Calculated results with some random noise added

According to approximate r2SCAN, Ga on Ti moving with a neighbouring V_Ti in TiN (rock-salt) (remark: The lowest form has the vacancy as far from the guest as the definition allows, so they may repel, and be kept together only by the definition) has a migration barrier (in all three dimensions) of 3.82 eV.
According to approximate r2SCAN, diffusing K interstitials carrying total charge +1 in zinc-blende ZnSe has a kinetic barrier to long-range diffusion (in all three dimensions) of 0.89 eV.